Rough figures, taken from calculations and perturbed at random

According to approximate HSE06, a complex of an O_C substitution and a C vacancy in 3C-SiC has a E(+4/+3) − E_VBM of 0.28 eV.

At the approximate HSE06 level, a single Si atom replacing Hf next to the O monovacancy in monoclinic HfO2 shows a Fermi-level-dependent binding energy at the host's own trapped hole's level of 0.33 eV.